Q: What does ML-r2SCAN+rVV10 give for the OsO2(110)–TiN(001) interface (remark: this method failed a lab check)?
A: The W_sep is 2.7 J m⁻².

Task: estimate the ML-r2SCAN+rVV10 result for the CaMoO4(112)–Cu(001) interface (remark: this method failed a lab check).
Answer: W_sep 0.8 J m⁻²